# Machine-learning estimates for known or invented materials (not simulated directly)

We ran ML-r2SCAN on Ta<sub>10</sub>S<sub>19</sub> (space group P4<sub>2</sub>/n) and found that its predicted band gap is 0.00 eV. When a-Si<sub>0.5</sub>Y<sub>0.26</sub>Al<sub>0.24</sub>O<sub>1.75</sub> is calculated with ML-r2SCAN (remark: a learned potential made the glass), the ΔE<sub>f</sub> is -3.20 eV atom⁻¹. When GeAs2S (space group R3m) is calculated with ML-r2SCAN, the formation energy is -0.07 eV atom⁻¹. We ran ML-r2SCAN on MgHgC<sub>2</sub>O<sub>6</sub> (space group R-3) and found that its m<sub>h</sub>* is 2.95 m_e. We ran ML-r2SCAN+rVV10 on ZnCuSrBa (space group R3m) and found that its G is 6.3 GPa. When S<sub>Cl</sub> in Nb<sub>2</sub>Cs<sub>5</sub>Se<sub>4</sub>Cl<sub>9</sub> (space group Pm) (optimal growth conditions for forming the defect) is calculated with ML-r2SCAN+rVV10 with HSE06 band edges (remark: further charges may be stable), the defect formation energy E^f for a mid-gap Fermi level is 0.72 eV. We ran ML-HSE06 on N<sub>O</sub> in calcium titanate-type Al<sub>2</sub>MgO<sub>4</sub> (remark: further charges may be stable) and found that its (0/-) level relative to the valence band maximum is 2.17 eV. We ran ML-HSE06 on Ni<sub>2</sub>Zn<sub>6</sub>Gd<sub>6</sub>O<sub>19</sub> (space group C2/m) and found that its predicted band gap is 2.02 eV. We ran ML-r2SCAN on V<sub>Mo</sub>[0] in Ni<sub>3</sub>Mo (space group P6<sub>3</sub>/mmc) (in the molybdenum-rich limit) and found that its E<sub>f</sub> is 1.80 eV. We ran ML-r2SCAN on Au<sub>4</sub>PtBa<sub>7</sub> (space group Cm) and found that its G is 9.3 GPa. When PuCeNa<sub>2</sub>O<sub>6</sub> (space group Pnma) is calculated with ML-r2SCAN+U and HSE06, the static relative permittivity is 18.4. We ran ML-r2SCAN+rVV10 on Zn(0001) on Ti-ended Ti2SC(0001) (211 MAX structure) (remark: this method failed a lab check) and found that its work of separation W<sub>sep</sub> is 3.41 J m-2. When MgPd<sub>6</sub>Ta<sub>2</sub> (space group Fm-3m) is calculated with ML-r2SCAN, the predicted band gap is 0.00 eV. We ran ML-HSE06 on W<sub>4</sub>Bi<sub>2</sub>CsFrO<sub>16</sub> (space group P2<sub>1</sub>/c) and found that its predicted band gap is 4.15 eV. We ran ML-r2SCAN on a dilute Fe dopant in Rh (space group P6<sub>3</sub>/mmc) and found that its solution energy E<sub>sol</sub> (elemental solute reference) is -0.44 eV. When BaSnO3/PbSn0.25Ti0.75O3 on SrTiO3(001) is calculated with an ML model of a dielectric-dependent hybrid + spin-orbit coupling (remark: this method failed a lab check), the valence band lineup (BaSnO<sub>3</sub> measured from PbSn<sub>0.25</sub>Ti<sub>0.75</sub>O<sub>3</sub>) is -1.62 eV.